- Cd2MoO7Te [P21, monoclinic]: ML-r²SCAN + SOC energy separation of the spin-split valence bands 10.3 meV
- Bi4GaO4F7 [I213, cubic]: ML-r²SCAN + SOC energy separation of the spin-split valence bands 2.0 meV